Output of a DFT surrogate (not calculations).

1. MnCoPd6 (P4/mmm), neutral Va_Mn center, Mn-rich chemical potentials: ML-DFT-r2SCAN energy of formation 2.44 eV
2. KTlSbF5 (Cmcm): ML-DFT-r2SCAN effective mass of electrons 0.98 mₑ
3. crystalline V3NbN4 electrode on HfO2: ML-DFT-r2SCAN (remark: a learned potential made the glass) work of adhesion W_ad for rigid separation 1.79 J/m²
4. TiZn2Fe2PtO10 (R-3m): ML-r2SCAN+U plasma energy ħω_p 1.01 eV
5. Nb(110) deposited on spinel-structured MgGa2O4(001): ML-r2SCAN+rVV10 with HSE06 band edges n-type SBH 0.85 eV
6. Pb5HfSi4O15 (P1): ML-DFT-HSE06 estimated energy gap 4.19 eV
7. ordered Mg0.5Zn0.5MnFeN3 (Pna21): ML-DFT-HSE06 estimated energy gap 1.13 eV
8. Hf2IrPtSnBi (Pmm2): ML-DFT-r2SCAN bulk modulus B_0 150 GPa
9. TiGa3/GaAs(100) interface: ML-r2SCAN with HSE06 band edges (remark: this method failed a lab check) n-type SBH 0.57 eV
10. In0.125Ga0.875As0.3125Sb0.6875/In0.875Al0.125As on InP(001): ML-HSE06 + SOC (remark: this method failed a lab check) CBO (In0.875Al0.125As relative to In0.125Ga0.875As0.3125Sb0.6875) -0.51 eV
11. Nb14MoPd (Cmmm): ML-DFT-r2SCAN E_f -0.04 eV/atom
12. NbGa3 on InAlAs2(001): ML-DFT-r2SCAN interface energy per unit area 1.06 J/m²
13. K2MnTi4Si8O24 (100) (P-1): ML-DFT-r2SCAN ionisation energy 3.21 eV
14. Sr5Si3/ZnO(0001) interface: ML-r2SCAN with HSE06 band edges (remark: this method failed a lab check) n-type SBH -0.59 eV
15. R-3c Ga2O3(01-12) on I4/mmm NbGa3(001): ML-r2SCAN+rVV10 (remark: this method failed a lab check) work of separation per unit area 2.05 J/m²
16. amorphous Si33Sb11Te56: ML-r2SCAN+rVV10 (remark: a learned potential made the glass) density 4.54 g/cm^3
17. GeCu2Sb2O4Te2 (I4/mmm): ML-r2SCAN+rVV10 plasma energy ħω_p 2.05 eV
18. YMgCuZn (P-43m): ML-DFT-r2SCAN estimated energy gap 0.00 eV
19. Ca3Ge5As3O3 (P63/mcm), (10-11) surface: ML-DFT-PBEsol workfunction 4.06 eV
20. Ru2O2(SO4) (P42/mbc): ML-DFT-HSE06 estimated energy gap 1.31 eV
21. Ba2NF(10-14) (R-3m) with a RbCaF3(100) (Pm-3m) overlayer: ML-r2SCAN+rVV10 with HSE06 band edges VBO (RbCaF3 relative to Ba2NF) -5.79 eV
22. amorphous Cr91B9 oxide: ML-DFT-r2SCAN (remark: a learned potential made the glass) low-frequency dielectric constant 10.3
23. Ag3Zn (110) (Pm-3m): ML-DFT-r2SCAN workfunction 4.27 eV
24. YbIn2As2 (P63/mmc): ML-r2SCAN+rVV10 bulk modulus B_0 57 GPa
25. ErZrRh6 (103) (P4/mmm): ML-DFT-r2SCAN workfunction 4.14 eV
26. MgMoO4 (P2/c), Cu_i center: an ML model of the study of a defect (r2SCAN, against HSE06's band edges) (remark: further charges may be stable) formation energy of the defect with the Fermi level at mid-gap, under growth conditions that favour it 0.37 eV
27. amorphous Sn0.65In0.28Ga0.07O1.825: ML-DFT-r2SCAN (remark: a learned potential made the glass) low-frequency dielectric constant 14.9
28. amorphous Al58Ga42 oxide: an ML model of a learned potential density 3.55 g/cm^3
29. Ni6RhIr (0001) (P-6m2): ML-DFT-r2SCAN workfunction 5.03 eV
30. AuV3I8 (R-3m): ML-r2SCAN+U+rVV10 E_f -0.56 eV/atom
31. CsScAs2Se5 (Pnma), (001) surface: ML-r2SCAN+rVV10 ionisation energy 5.03 eV
32. TiCo2MoC4 (100) (P21/m): ML-BEEF-vdW, on RPBE's structures S adsorption energy (BEEF-vdW) -1.33 eV